{"formula": "Ba3CeIn6Ag13", "sg": "P4_2/nmc", "xc": "ML-DFT (r2SCAN)", "reflectance at a wavelength of 450 nm [%]": 55.1}
{"formula": "La4Rh12B3As", "sg": "Im-3m", "xc": "ML-DFT (r2SCAN)", "ε″ (interband, 3 eV)": 15.7}